Machine-learning estimates, not calculations

Calculations on P63mc MoN(10-10) on I4/mmm SnF4(001) with ML-r2SCAN+rVV10 (remark: this method failed a lab check: work of separation) yield a work of interfacial separation of 1.85 J/m².
Calculations on a film of Fm-3m cobalt(111) on Pm-3m nickel monoaluminide (110) with ML-r2SCAN+rVV10 yield a work of interfacial separation of 3.77 J/m².
With ML-r2SCAN+rVV10, we obtain for a film of P6/mmm vanadium diboride (10-12) on C2/m Ga4GeO8(001) (remark: this method failed a lab check: work of separation) a work of interfacial separation of 2.94 J/m².
Calculations on a film of P63/mmc carbon(0001) on F-43m gallium antimonide (110) with ML-r2SCAN+rVV10 (remark: this method failed a lab check: work of separation) yield a work of interfacial separation of 0.23 J/m².